Learned estimates of DFT results for materials that may not exist (not simulated directly)

Q: What does ML-r²SCAN give for Mn5Sb4 (#187)?
A: The room-temperature resistivity is 47 uOhm cm.